Formula & Space group & System & Functional & Anharmonic phonon line width in % of frequency (heat-capacity-weighted average) \\
\hline
MgZrO3 & R3c, rhombohedral & 300 K & ML-r2SCAN & 1.54 \\
ordered Hg0.2Cd0.8S & R3m, rhombohedral & 300 K & ML-r²SCAN+rVV10 & 3.02 \\
orthorhombic Ca2Sn & - & 300 K & ML-r2SCAN & 2.05 \\
AgNi4(AsO4)3 & C2/c & at 300 K & ML-r2SCAN & 2.69 \\